ML estimates for possibly hypothetical materials (not first-principles results):

When Bi3Ga5S12 (P-6) is calculated with ML-r²SCAN, the hole effective mass m<sub>h</sub>* is 3.00 m_0. We ran ML-r2SCAN+rVV10 on Cs<sub>2</sub>Cu<sub>2</sub>SnS<sub>4</sub> (#70) and found that its hole effective mass m<sub>h</sub>* is 2.83 m_0. When La(TeO<sub>4</sub>)F (#5) is calculated with ML-r²SCAN, the hole effective mass m<sub>h</sub>* is 5.9 m_0. When RaGe(BO<sub>3</sub>)<sub>2</sub> (#167) is calculated with ML-r²SCAN, the hole effective mass m<sub>h</sub>* is 2.55 m_0. When Ag<sub>2</sub>SO<sub>4</sub> (#227) is calculated with ML-r²SCAN, the hole effective mass m<sub>h</sub>* is 2.19 m_0. When GdO(NO3) (Aem2) is calculated with ML-r2SCAN+rVV10, the hole effective mass m<sub>h</sub>* is 3.4 m_0. When SnSiF6 (Fm-3m) is calculated with ML-r²SCAN, the hole effective mass m<sub>h</sub>* is 1.54 m_0. We ran ML-r2SCAN+U on 1:2 ordered perovskite Ba<sub>3</sub>CoTa<sub>2</sub>O<sub>9</sub> and found that its hole effective mass m<sub>h</sub>* is 5.0 m_0. When InNb(PO4)2(WO4) (Cc) is calculated with ML-r²SCAN, the hole effective mass m<sub>h</sub>* is 5.5 m_0. When TlAtO<sub>3</sub> (#173) is calculated with ML-r²SCAN, the hole effective mass m<sub>h</sub>* is 1.29 m_0. We ran ML-r2SCAN+rVV10 on AsGaSe<sub>3</sub> (#12) and found that its hole effective mass m<sub>h</sub>* is 0.87 m_0. We ran ML-r²SCAN on Na3CeY2S6 (C2/m) and found that its hole effective mass m<sub>h</sub>* is 48 m_0.